Rough figures, taken from calculations and perturbed at random

ferroelectric orthorhombic HfO2, F_O–Sr_Hf complex by approximate hybrid DFT (HSE06) -> binding energy (positive if they attract) (F_O(-1) + Sr_Hf(-2) → F_O–Sr_Hf(-3)) 0.85 eV